All results below come from a machine-learned surrogate that estimates what the named method would give; none is a calculation or measurement. Some random noise has been added.

Density functional theory with ML-r²SCAN+rVV10 puts the impurity-modified work of separation for the interface between Cu(001) and rutile-type MgF₂(110) containing an amount of sulfur equivalent to 1/3 ML (remark: this method failed a lab check: a work of adhesion's change between two substrates) at 0.4 J/m2.
The value we adopt for the ML-DFT-HSE06 complex binding energy (positive means attraction) for neutral pair from neutral constituents of a defect pair of B incorporated on the Ge sublattice and Ag incorporated on the Si sublattice in zinc-blende Si0.5Ge0.5 (ordered alloy phase) is about 0.2 eV.
Next is a film of Cd(0001) on B-ended aluminium diboride-type ZrB₂(0001) with an amount of nitrogen equivalent to 0.31 ML at the interface (remark: this method has passed no lab check, and failed one on pairs that react), where ML-r²SCAN+rVV10 puts the work of separation (relaxed separated slabs minus the joined interface, per unit area, with the impurity on its preferred side) at 1.4 J/m2.
Within the ML-DFT-HSE06 approximation, the stepwise interstitial binding energy for tungsten at an interstitial site trapped by the vacancy-centred BiV cluster in diamond-cubic Ge (Fd-3m) (remark: all defects neutral) takes the value about 2.6 eV.
We consider one tantalum atom in an interstitial position at the buried interface of HfSn-covered Ge(100) (remark: an idealized interface), for which the ML-DFT-r2SCAN segregation energy per atom (most stable interface position minus a position inside the semiconductor) is about -3.7 eV.
For reference, the ML-DFT-r2SCAN segregation energy (final minus initial energy as the dopant leaves the semiconductor interior for the best interface site) for an interstitial niobium atom at the Si(110) face beneath a layer of ZrSi₂ (remark: an idealized interface) is -1.8 eV.
For the best-site segregation energy for interstitial chromium at the interface between V₃Pd and Si(111) (remark: an idealized interface), the ML-DFT-r2SCAN value is -2.59 eV.
